Machine-learning estimates, not calculations

B2 ThTe(110) on top of rhombohedral KErTe2(10-14) by ML-estimated r2SCAN+rVV10 (remark: this method failed a lab check: work of separation) → work of separation 0.9 J/m²
cation-ordered rock-salt Li3NbO4(110) on top of cubic CsBr(110) by ML-estimated r2SCAN+rVV10 → work of separation 0.5 J/m²
Pm-3m MgAu(100) on P21/m Ta2Se3(10-1) by ML-estimated r2SCAN+rVV10 → work of separation 1.1 J/m²
rhombohedral Ni3Se2(10-11) on top of orthorhombic KCuO2(010) by ML-estimated r2SCAN+rVV10 (remark: this method failed a lab check: work of separation) → work of separation 0.2 J/m²
hexagonal Re(10-11) on top of hexagonal MoC(11-20) by ML-estimated r2SCAN+rVV10 → work of separation 6.1 J/m²
body-centered cubic W(110) on top of SnSe(111) (Cmcm) by ML-estimated r2SCAN+rVV10 (remark: this method failed a lab check: work of separation) → work of separation 2.8 J/m²
CsCl-type ErMg(110) on top of orthorhombic SrCaSn(100) by ML-estimated r2SCAN+rVV10 (remark: this method failed a lab check: work of separation) → work of separation 1.1 J/m²
cubic SrCl2(110) on top of monoclinic TaON(100) by ML-estimated r2SCAN+rVV10 → work of separation 0.9 J/m²